crystal; symmetry; theory; formation energy with spin-orbit coupling [eV/atom]
Ho5CoAu3; P63/mcm; ML-r2SCAN meta-GGA; -0.68